Neural-network predictions for possibly hypothetical materials.

ML-r2SCAN+rVV10 on a learned potential's paths run on monoclinic CoNi2Hg3S9 [No. 4], S vacancy diffusion, ion charge: -2, path: the easiest finished: migration barrier = 0.96 eV
ML-r2SCAN+rVV10 with HSE06 band edges run on Pnma Cr3C2(001) on R-3m RbDyS2(11-20) (remark: this method failed a lab check; 4f levels left out) finished: electron Schottky barrier = 0.48 eV
ML-r2SCAN run on amorphous ZrO2 covered by crystalline Mo3WN4, with 2 interfacial O atoms per nm² (remark: a learned potential made the glass) finished: work of separation W_sep without relaxation = 3.37 J m-2
ML-HSE06 run on tetragonal DyPaO4 [No. 131], Dy self-interstitial (Dy_i) (remark: further charges may be stable; 4f levels left out) finished: (1+/0) charge transition level above the VBM = 3.80 eV
ML-r2SCAN run on monoclinic Hf12MgIn2BN2 [No. 5], neutral In vacancy (VIn), indium chemical potential at its upper limit finished: defect formation enthalpy ΔHf = 3.37 eV
ML-r2SCAN+rVV10 run on trigonal K6Po2O [No. 164] finished: conduction-band effective mass = 0.246 mₑ
ML-r2SCAN run on rhombohedral CaAuSnSc [No. 160] finished: bare plasma frequency ωpl = 2.25 eV
ML-r2SCAN+rVV10 with HSE06 band edges run on Cu3Au (111)/Hf-terminated SrHfO3 (101) stack finished: electron Schottky barrier = 2.77 eV
ML-G0W0 with spin-orbit coupling run on orthorhombic HoCuS2 [No. 62] (remark: 4f levels left out) finished: estimated band gap Eg = 2.58 eV
ML-r2SCAN with HSE06 band edges run on Sc5Si3 on an AlN (10-10) substrate (remark: this method failed a lab check) finished: electron Schottky barrier = 2.32 eV
ML-r2SCAN+rVV10, without spin-orbit coupling, over all directions run on BeS [Imma] finished: conduction-band effective mass = 0.41 mₑ
ML-r2SCAN+U run on Y4MgPb3O12 [P-1] finished: effective mass (holes) = 3.16 mₑ